A fitted model's guesses for possibly hypothetical materials

Q: What does ML-r2SCAN give for PtPo7O16 (space group Cmc21) (remark: without LO-TO splitting)?
A: The ω_max(Γ) is 735 cm^-1.